Estimates, from a fitted model

For each compound: ML-estimated compression modulus [GPa]; ML-estimated formation enthalpy [eV/atom]; ML-estimated thermal conductivity [W/m·K]; ML-estimated Debye temperature [K]
NBr: 7.5 0.23 2.03 117
Yb2ZnFeF10: 84 -3.47 1.86 352
V2As2H6PbO14: 49.2 -1.52 1.60 344
Al8RhCe2: 89 -0.57 15.0 383
MgZnBaZr3O9: 151 -3.38 2.26 497
CuF3Tl: 45.3 -1.86 1.44 235
Mo0.25Ru0.75Se2: 91 -0.53 4.61 292
germanium diphosphide: 41.5 -0.11 13.1 346
Zn2Cs2O3: 50 -1.63 1.37 233
Fe7InSr3Se3O21: 83 -1.85 2.22 361
Cr2MgNa2H8O12: 34.6 -1.55 2.01 399
Zr1.85Hf0.15CS: 183 -1.56 28.8 558
CeAsIr: 114 -1.12 2.04 232
Lu0.71Gd0.29PO4: 150 -3.38 5.6 474
Fe3Ge2C2: 168 0.06 6.3 447
Ga2SnSi2O8: 67 -2.51 2.41 381
CsCrPO5: 42.4 -2.45 2.42 328
TeCdMo3O12: 48.2 -1.75 1.36 281
CuSc2: 74 -0.23 12.0 317
P0.25C0.75N: 25.2 0.44 16.1 347
Ga2Pt2Ce: 122 -0.95 15.1 192
barium ozonide: 24.4 -0.81 1.08 221
Al2Si0.935O4.408F1.94H0.06: 164 -3.52 10.4 846
Cu0.75Sr0.25I2O6: 34.2 -0.63 1.33 249
Zr2NC: 240 -1.57 57 686
Na2Nb4Te4O19: 56 -2.09 1.30 353
Ni3FeO4 (Pmn21, no. 31): 179 -1.31 11.3 528
Sr2YZn4O8: 114 -2.53 2.36 412
Na5Mn: 10.3 0.14 48.2 181
C0.84N3.16H4: 13.8 -0.02 3.05 337
Cs0.83Fe1.7Pt0.02Se2: 21.0 -0.75 1.19 165
AlInSe3: 33.9 -0.89 0.93 210